Within ML-r2SCAN, the BaFe₃(01-15) surface (space group R-3m) is found to have a surface formation energy of 0.8 J m⁻².

the NaCa₃Ni₈O₁₆(302) surface (space group Pm) was studied in ML-r2SCAN, where its surface formation energy equals 1.4 J m⁻².

Within ML-r2SCAN, the Ba₂PdAgSb₂(0001) surface (space group P-6m2) is found to have a surface formation energy of 0.8 J m⁻².

Within ML-r²SCAN+rVV10, the Sr₄Sb₂Se(213) surface (space group I4/mmm) is found to have a surface formation energy of 0.6 J m⁻².